Estimates, from a fitted model

Columns: ML-estimated band-gap energy [electronvolts]; ML-estimated Debye θ [kelvins]; ML-estimated CTE [ppm/K]
RbVAs₂S₇ is 1.54 197 21
In₀.₆₁Ga₀.₈As₀.₃₉P₀.₂ [R3m] is 0.73 234 12
Yb₀.₇₅Cr₀.₂₅Se is 1.10 221 15
Mo0.97Nb0.03S2 is 1.84 311 8.0
SnCdSiSe₄ is 1.90 189 13
HoB(SbO₄)₂ is 3.57 431 6.5
Ti₃Si₂C₂S₄O₇ is 2.51 319 9
H₆NiLi₄S₆ is 2.61 309 22